# Properties predicted by machine learning for possibly hypothetical materials (not calculations)

ML-r²SCAN gives Fe₇TaZr₁₆Si₇Ge [Amm2] a plasma frequency of 1.74 eV.
ML-r²SCAN predicts that SnGa₆Zn₃Sr₃Ge₂ [P4/mmm] has a plasma frequency of 4.93 eV.
ML-r²SCAN gives Ag₁₆NiCu₇In₇Al [P3m1] a plasma frequency of 6.64 eV.
ML-r²SCAN predicts that Rh₁₇Pt₂Al₂₅Mg₆ [R3̄m] has a plasma frequency of 3.47 eV.